Surrogate-model predictions

monoclinic HfO2, vacancy of Hf next to interstitial Mn | estimated HSE06 (remark: shallow levels aren't counted) | location of ε(-3/-4) above the valence band edge: 5.12 eV